Rough figures, taken from calculations and perturbed at random

Calculations on the Fᵢ–C_O pair in monoclinic hafnium(IV) oxide (P2₁/c) with approximate HSE (remark: C_O–F_i(+1) can rearrange into a lower defect; C_O–F_i can rearrange into a lower defect; F_i can rearrange into a lower defect) yield a pair binding energy for C_O²⁺ + Fᵢ¹⁻ -> (C_O-Fᵢ)¹⁺ (energy released on pairing) of 2.44 eV.